Estimated by a model fitted to DFT

P63mc InN(11-20) on I4/mmm Ba3In2O6(001) by ML-predicted r2SCAN+rVV10 => W_sep 1.9 J/m2